Estimated by a model fitted to DFT

P4/mmm TaRu (111) with a P-3m1 PtSe2 (0001) overlayer by surrogate r2SCAN+rVV10 => work of separation 2.04 J/m2
Im-3m W(100) on Fd-3m LaMg2(100) by surrogate r2SCAN+rVV10 => work of separation 3.21 J/m2
I-42d AgInTe2(001) on Fm-3m CdO(100) by surrogate r2SCAN+rVV10 => work of separation 0.35 J/m2
Cmmm Ta5B6(010) on Fd-3m C(110) by surrogate r2SCAN+rVV10 (remark: this method failed a lab check: work of separation) => work of separation 5 J/m2
I4/mmm TiAl3(112) on R-3c Fe2O3(01-12) by surrogate r2SCAN+rVV10 (remark: this method failed a lab check: work of separation) => work of separation 2.33 J/m2
C2221 Y3TaO7 (110) with a R-3 YI3 (0001) overlayer by surrogate r2SCAN+rVV10 => work of separation 0.33 J/m2
P3121 GeO2 (10-10) with an I4/mmm HfH2 (101) overlayer by surrogate r2SCAN+rVV10 (remark: this method failed a lab check: work of separation) => work of separation 3.13 J/m2
P4/mbm Nb3B2(110) on Pbam Y4C5(010) by surrogate r2SCAN+rVV10 => work of separation 4 J/m2